According to ML-HSE06 hybrid DFT, a (11-1)-oriented monoclinic Lu2GeO5 surface (space group C2/c) (from the bulk band edges) has an IP of 7.63 eV.

At the ML-r2SCAN meta-GGA level, a (130)-oriented monoclinic SrZrGeO5 surface (space group C2/c) (from the bulk band edges) shows an IP of 7.15 eV.

According to ML-r2SCAN meta-GGA, a (10-14)-oriented rhombohedral Ba6YSc(BO3)6 surface (space group R-3) (from the bulk band edges) has an IP of 5.39 eV.

At the ML-r2SCAN meta-GGA level, the (100) surface of GeSb12O20 (space group I23) (from the bulk band edges) shows an IP of 5.58 eV.

According to ML-HSE06 hybrid DFT, a (102)-oriented tetragonal Cd2GaAlSe4 surface (space group I-42m) (from the bulk band edges) has an IP of 5.49 eV.

According to ML-r²SCAN+rVV10, a (010)-oriented monoclinic BiTeS surface (space group P2_1/m) (from the bulk band edges) has an IP of 4.92 eV.

According to ML-HSE06 hybrid DFT, the (100) surface of InAsS3 (space group C2/m) (from the bulk band edges) has an IP of 6.14 eV.

According to ML-HSE06 hybrid DFT, the (021) surface of Gd7InMo12O48 (space group Cm) (from the bulk band edges) has an IP of 9.10 eV.

According to ML-r²SCAN+U, a (22-1)-oriented monoclinic Ca2TaMoO6 surface (space group P2_1/m) (from the bulk band edges) has an IP of 4.28 eV.

According to ML-HSE06 hybrid DFT, a (10-1)-oriented triclinic C18Li16CdCl14O2 surface (space group P-1) (from the bulk band edges) has an IP of 5.86 eV.

At the ML-r²SCAN+rVV10 level, a (010)-oriented monoclinic Cd3TeSe2 surface (space group Cc) (from the bulk band edges) shows an IP of 5.79 eV.

At the ML-r2SCAN meta-GGA level, the (001) surface of GaTiSe3 (space group Pnma) (from the bulk band edges) shows an IP of 5.13 eV.